Surrogate-model predictions

UAu3Ag [P4mm], neutral U vacancy by ML-DFT-r2SCAN → change in total cell magnetization due to one vacancy 2.739 μB
NdCrSe3 [Cmcm] by ML-DFT-r2SCAN → cell volume per atom 22.4 Å³ per atom
Cu2CdGeTe3S [Cm], Cu vacancy, at the allowed chemical potentials that minimize its formation energy by ML-r2SCAN+rVV10 with HSE06 band edges (remark: further charges may be stable) → defect formation energy at the valence band maximum (q = -1) 0.48 eV
Y5ZrIr6 [Cmmm] by ML-DFT-r2SCAN → density of electronic states at εF 0.383 per eV per atom
Mg7RhMo16O32 [I-42m] by ML-r2SCAN+U → theoretical density 5.65 g/cm³
pyrochlore neodymium ruthenate by ML-DFT-r2SCAN → VB1–VB2 splitting in the spin channel of the VBM 0.014 eV
Rb2Si2S5 [C2/c], calculated at 300 K by ML-r2SCAN+rVV10 → constant-volume heat capacity 1.31 MJ/(m³ K)
CoPtZn2Te6 [P2_1/m] by ML-r2SCAN+rVV10 → electronic DOS g(EF) 0.277 per eV per atom